These calculated values have been blurred a little, so none is exact

crystal; system; method; complex binding energy for neutral pair from neutral constituents (positive means attraction) [eV]
baddeleyite-type HfO2; yttrium-lithium pair (Y_Hf–Li_i); approximate HSE; 5.04